ML-HSE06 predicts that the (101) surface of KCa2Br5 [I4/mcm] (from the bulk band edges) has an ionisation energy of 7.42 eV.
ML-r²SCAN gives RuLa4 [Pnnm] a rigidity modulus of 14.6 GPa.
ML-HSE06 with spin–orbit coupling predicts that the interface of Ga0.875In0.125P with Ge0.875Si0.125, coherently strained to (001)-oriented In0.625Al0.375As (remark: this method failed a lab check) has a CBO (Si0.125Ge0.875 − In0.125Ga0.875P) of -0.22 eV.
ML-r²SCAN gives a (100) slab of NiCuAs [F-43m] an E_surf of 1.13 J/m2.
ML-r²SCAN+rVV10 gives B11H9ClO4 [P21] an electron band mass of 6.1 m0.
ML-r²SCAN+rVV10 predicts that amorphous In0.06As0.39Sb0.17S0.38 (remark: a learned potential made the glass) has a volumetric mass density of 4.34 g cm⁻³.
ML-r²SCAN predicts that amorphous Zr0.15Zn0.12B0.73 (remark: a learned potential made the glass) has a formation energy of -0.20 eV per atom.
ML-r²SCAN gives Nb36GaSi23 [Pmm2] an electron-phonon resistivity at 300 K of 72 uOhm cm.
ML-r²SCAN gives Ca2Al15Zn2 [R-3m] a predicted band gap of 0.00 eV.
ML-r²SCAN gives Sc7ZrAs8 [Fm-3m] a ΔEf of -1.57 eV per atom.
ML-HSE06 gives Zn3(AsO3)(PO4) [P3m1] an ion-clamped dielectric constant of 3.08.
ML-r²SCAN with HSE06 band edges gives the TiRu/silicon(110) metal-semiconductor junction (remark: this method failed a lab check) an n-type barrier height of 0.43 eV.
ML-r²SCAN+rVV10 predicts that amorphous B0.91P0.09O1.59 (remark: a learned potential made the glass) has a volumetric mass density of 2.05 g cm⁻³.
ML-HSE06 predicts that Li3Co4O8 [R-3m] has an ion-clamped dielectric constant of 5.39.
ML-r²SCAN predicts that amorphous Si0.71La0.16Al0.13O1.855 (remark: a learned potential made the glass) has a formation energy of -3.07 eV per atom.
an ML model of a dielectric-dependent hybrid with spin–orbit coupling gives the interface of β-Ga1.75Al0.25O3 with β-Ga2O3, coherently strained to (001)-oriented β-Al0.75Ga1.25O3 (remark: this method failed a lab check) a CBO (β-Ga2O3 − β-Al0.25Ga1.75O3) of -0.20 eV.
ML-r²SCAN predicts that the Pd3Pb/Cd2SeTe(001) metal-semiconductor junction has an interfacial energy γ of 0.50 J/m2.
ML-PBEsol predicts that Ta12FeCo2W5 [Ama2] has an electron-phonon resistivity at 300 K of 66 uOhm cm.
ML-r²SCAN+rVV10 predicts that a P4/mmm Sr2Nb5O9(001)/I-42m Cu2HgGeS4(103) stack (remark: this method failed a lab check) has a separation work of 1.42 J/m2.
ML-r²SCAN gives a (131) slab of TlBa2InSe4 [Cmmm] an ionisation energy of 4.37 eV.
ML-r²SCAN+rVV10 gives gallium(010)/lithium aluminate (100) (remark: this method failed a lab check) an ideal work of separation (W_sep) of 0.32 J/m2.
ML-r²SCAN+rVV10 gives a R-3m Ba3P2O8(0001)/P-421m barium tritelluride (101) stack, fit 3 (remark: this method failed a lab check) a separation work of 0.32 J/m2.
an ML model of the study of adsorption in HSE06+D4 (starting from r²SCAN's structures) predicts that the (100) surface of Sc2AsP [P4/mmm] has a HSE06-D4 adsorption energy of OH of -0.21 eV.
ML-r²SCAN+rVV10 gives a (110) slab of Na9LaHoSb3S15 [P1] (remark: 4f levels left out) an ionisation energy of 5.28 eV.
ML-HSE06 with spin–orbit coupling gives the interface of In0.1875Ga0.8125As0.25Sb0.75 with Al0.625Ga0.375As0.4375Sb0.5625, coherently strained to (001)-oriented InP (remark: this method failed a lab check) a CBO (Al0.625Ga0.375As0.4375Sb0.5625 − In0.1875Ga0.8125As0.25Sb0.75) of 0.48 eV.
ML-r²SCAN+rVV10 predicts that RbLiNpTe3 [P-42m] has an electron band mass of 7.0 m0.
ML-r²SCAN+rVV10 with HSE06 band edges gives an Im-3m molybdenum(110) contact to C2/c Ba2ZnO3(001) (remark: this method failed a lab check) an n-type barrier height of 1.21 eV.
ML-r²SCAN+rVV10 gives C15H18N2 [P-1] a ΔEf of -0.04 eV per atom.
ML-r²SCAN+rVV10 gives a P-3m1 Co2AlSi2(11-20)/Pmmn TaNi3(010) stack (remark: this method failed a lab check) a separation work of 4.45 J/m2.
ML-r²SCAN predicts that LiBa2ScB4O10 [P21/c] has an electron band mass of 6.6 m0.
ML-r²SCAN predicts that Ba2InNbS6 [C2/m] (remark: without LO-TO splitting) has a maximum zone-center phonon frequency (no LO-TO splitting) of 403 cm^-1.
ML-r²SCAN gives crystalline Ir3Zn on an amorphous hafnium silicate substrate, with 2 interfacial O atoms per nm² (remark: a learned potential made the glass) an unrelaxed work of separation of 0.98 J/m2.